formula  space group  theory  remark  result
BaAm₃Fe₃TiO₁₂  No. 146  ML-r2SCAN+U and HSE06  -  electronic part of the relative permittivity (εel) 5.6
Rh(111) (Fm3̄m) on a SrTiN₂(001) (P4/nmm) substrate  -  ML-r2SCAN+rVV10 with HSE06 band edges  this method failed a lab check  electron barrier height 0.6 eV
CaCdSnO₄  No. 74  ML-DFT (r2SCAN)  -  ΔEf -2.1 eV atom⁻¹
Na₂MgZn₄N₄H₂₀  No. 88  ML-DFT (r2SCAN)  -  incompressibility 22 GPa
largely disordered InZn on amorphous ZrO2  -  ML-DFT (r2SCAN)  a learned potential made the glass  work of separation W_sep without relaxation 0.7 J/m²
PIrAsO  P4/nmm  ML-DFT (r2SCAN)  -  incompressibility 92 GPa
crystalline NbTiN2 on amorphous Al2O3 with 2 O/nm² between them  -  ML-DFT (r2SCAN)  a learned potential made the glass  work of separation W_sep without relaxation 2.8 J/m²
Y₂GeO₅(201̄) (C2/c)/Ru(101̄1) (P6₃/mmc)  -  ML-r2SCAN+rVV10  this method failed a lab check  W_sep 1.8 J/m²